Estimates for ideal, clean interfaces

tetragonal Co₂B(211)/tetragonal TaO₂(110) interface
functional: estimated r2SCAN+rVV10
work of separation W_sep: 1.99 J m-2

Pmmn TaNi3(001) on Pm-3m TbZn(110)
functional: estimated r2SCAN+rVV10
work of separation W_sep: 3.42 J m-2

L12 VRh₃(100)/cubic La(100) interface
functional: estimated r2SCAN+rVV10
work of separation W_sep: 3.84 J m-2

BaO-terminated cubic perovskite-structured BaTiO₃(001) covered by Sn(100)
functional: estimated r2SCAN+rVV10
remark: this method failed a lab check: a work of adhesion's change between two substrates
work of separation W_sep: 0.51 J m-2

M′-fergusonite-structured YTaO₄(010) covered by Ce(001)
functional: estimated r2SCAN+rVV10
remark: this method failed a lab check: a work of adhesion's change between two substrates
work of separation W_sep: 1.4 J m-2

tetragonal NbAs(001)/tetragonal ZrAl₃(001) interface
functional: estimated r2SCAN+rVV10
work of separation W_sep: 3.4 J m-2

B2 PrHg(110)/face-centered cubic Au(111) interface
functional: estimated r2SCAN+rVV10
work of separation W_sep: 2.42 J m-2

Pnnm PtGe2(101) on Pm-3m TmMg(110)
functional: estimated r2SCAN+rVV10
work of separation W_sep: 3.14 J m-2